Na2Ti2O5 (P31) | ML-r²SCAN | bulk modulus B 96 GPa
BiGaSc2O6 (R3, rhombohedral) | ML-r2SCAN+U | hole effective mass mh* 3.3 m_e
Na2Sr2(CO3)3 (Amm2, orthorhombic) | ML-GW (G0W0 from r2SCAN) | predicted energy band gap 8.13 eV
La2Mo6Se10S5 (P-6m2, hexagonal) | ML-r²SCAN | optical dielectric constant calculated with r2SCAN 11.8
DyNi(SO4)(OH)3 (Pnma) | ML-HSE06 | high-frequency dielectric constant 2.91
Ca3La2Ge3O12 (Ia-3d, cubic) | ML-r²SCAN (remark: without LO-TO splitting) | maximum zone-center phonon frequency (no LO-TO splitting) 793 cm⁻¹
interface between NbN and 4H-SiC(0001) | ML-r²SCAN | interfacial energy γ -0.13 J/m^2
BaNb2Si4Ag2Rh2(0001) surface (P-3, trigonal) | ML-r²SCAN | workfunction 2.13 eV
La2NiSnS6(010) surface (Cc, monoclinic) | an ML model of the study of adsorption in HSE06+D4 (starting from r2SCAN's structures) | energy of adsorption of oxygen from D4-corrected HSE06 1.05 eV
amorphous Si51Zr36Ge13 oxide | ML-r2SCAN+rVV10 (remark: a learned potential made the glass) | mass density ρm 3.48 g/cm^3
SrCa2Sn2GeO9 (P21, monoclinic), Sn interstitial (Sn(i)) | ML-r2SCAN with HSE06 band edges (remark: further charges may be stable) | trap level Et − Ev (1+/0) 3.66 eV
Y6RuRh5(010) surface (Cmmm, orthorhombic) | ML-r²SCAN | workfunction 3.54 eV
amorphous zirconium strontium yttrium oxide (Sr/(Zr+Sr+Y) = 0.21, Y/(Zr+Sr+Y) = 0.16) | ML-r2SCAN+rVV10 (remark: a learned potential made the glass) | mass density ρm 5.14 g/cm^3
Sr2GaTiO6 (P-3m1) | ML-r2SCAN+rVV10 | predicted energy band gap 0.00 eV
Cu3Au(111) on TiO2(101) (rutile structure) | ML-r2SCAN+rVV10 with HSE06 band edges | Schottky barrier to the conduction band 0.44 eV
La2Th2FeIrO10 (P-1), at 300 K | ML-r²SCAN | κ_lat without phonon-isotope scattering 3.8 W/(m·K)